Task: estimate the ML-r2SCAN result for ZnZrNb2O8 [P2, No. 3] (300 K).
Answer: lattice thermal conductivity 3.17 W/(m K)

Q: What does ML-r²SCAN+U give for Sr2PtAmO6 [P21/c] (at 300 K)?
A: The lattice thermal conductivity is 3.44 W/(m K).

Task: estimate the ML-r2SCAN result for AlPTe [P21/c, No. 14] (300 K).
Answer: lattice thermal conductivity 5.6 W/(m K)

Task: estimate the ML-r2SCAN result for Cu2MnGeTeSe3 [Cm] (at 300 K).
Answer: lattice thermal conductivity 4.2 W/(m K)

Q: What does ML-r2SCAN give for GdNp2ScSe6 [Cmcm, No. 63] (300 K)?
A: The lattice thermal conductivity is 1.58 W/(m K).

Task: estimate the ML-r²SCAN+rVV10 result for RaCa3F8 [C2, No. 5] (300 K).
Answer: lattice thermal conductivity 1.74 W/(m K)

Q: What does ML-r²SCAN+rVV10 give for NaDySe2 [R-3m] (at 300 K)?
A: The lattice thermal conductivity is 3.9 W/(m K).

Q: What does ML-r²SCAN+rVV10 give for Er2Cr2GaS7 [Imm2, No. 44] (300 K)?
A: The lattice thermal conductivity is 3.36 W/(m K).

Q: What does ML-r²SCAN+rVV10 give for NaCuGeSe3 [P-1, No. 2] (300 K)?
A: The lattice thermal conductivity is 0.86 W/(m K).

Task: estimate the ML-r2SCAN result for BiZrSbO6 [P-31c, No. 163] (300 K).
Answer: lattice thermal conductivity 2.47 W/(m K)

Q: What does ML-r2SCAN give for Lu6Ti3Mo2C3O27 [P-1, No. 2] (300 K)?
A: The lattice thermal conductivity is 3.10 W/(m K).

Q: What does ML-r²SCAN+rVV10 give for BiInSe2 [C2, No. 5] (300 K)?
A: The lattice thermal conductivity is 0.84 W/(m K).

Q: What does ML-r2SCAN give for Sr3Ca3Sc4Ti2O16 [P1, No. 1] (300 K)?
A: The lattice thermal conductivity is 2.28 W/(m K).

Task: estimate the ML-r2SCAN result for Mg3Mn2Zn3Te8 [P-1, No. 2] (300 K).
Answer: lattice thermal conductivity 5.6 W/(m K)

Q: What does ML-r2SCAN give for La2MgSnO6 [P21/c, No. 14] (300 K)?
A: The lattice thermal conductivity is 4.7 W/(m K).

Task: estimate the ML-r2SCAN result for KH2S3 [P-1, No. 2] (300 K).
Answer: lattice thermal conductivity 0.80 W/(m K)

Task: estimate the ML-r2SCAN result for SrMg2Al2N4 [Cm] (at 300 K).
Answer: lattice thermal conductivity 12.5 W/(m K)

Task: estimate the ML-r²SCAN+U result for V4Ge2S5O5 [Fddd, No. 70] (300 K).
Answer: lattice thermal conductivity 6.4 W/(m K)

Task: estimate the ML-r2SCAN result for Sr3Te2O9 [P63/mmc, No. 194] (300 K).
Answer: lattice thermal conductivity 1.59 W/(m K)

Q: What does ML-r2SCAN give for BaZnF4 [I41/a, No. 88] (300 K)?
A: The lattice thermal conductivity is 1.18 W/(m K).

Q: What does ML-r²SCAN+rVV10 give for ordered SiSe1.2S0.8 [I-4, No. 82] (300 K)?
A: The lattice thermal conductivity is 1.24 W/(m K).

Task: estimate the ML-r²SCAN+U result for NiSn3O8 [R3, No. 146] (300 K).
Answer: lattice thermal conductivity 11.6 W/(m K)

Q: What does ML-r²SCAN+rVV10 give for KYMgTe3 [Cmcm, No. 63] (300 K)?
A: The lattice thermal conductivity is 1.11 W/(m K).

Q: What does ML-r²SCAN+U give for Ca3NiBiRu3O10 [Ima2, No. 46] (300 K)?
A: The lattice thermal conductivity is 2.55 W/(m K).

Q: What does ML-r2SCAN give for BaCaSi [Pnma, No. 62] (300 K)?
A: The lattice thermal conductivity is 1.98 W/(m K).

Task: estimate the ML-r²SCAN+rVV10 result for LiY5S8 [I-4, No. 82] (300 K).
Answer: lattice thermal conductivity 1.40 W/(m K)

Q: What does ML-r2SCAN give for Ba2NdNbO6 [I4/m, No. 87] (300 K)?
A: The lattice thermal conductivity is 1.37 W/(m K).

Task: estimate the ML-r2SCAN result for Al3Ga2F15 [Pmc21] (at 300 K).
Answer: lattice thermal conductivity 3.6 W/(m K)

Task: estimate the ML-r2SCAN result for CsRb2PaO4 [C2/m, No. 12] (300 K).
Answer: lattice thermal conductivity 2.01 W/(m K)

Q: What does ML-r2SCAN give for Na2NiSiO4 [P21/c, No. 14] (300 K)?
A: The lattice thermal conductivity is 3.9 W/(m K).

Task: estimate the ML-r²SCAN+rVV10 result for RhSbS4 [C2/m, No. 12] (300 K).
Answer: lattice thermal conductivity 26.9 W/(m K)

Q: What does ML-r²SCAN+rVV10 give for Na2TbDyTe4 [P-1, No. 2] (300 K)?
A: The lattice thermal conductivity is 1.74 W/(m K).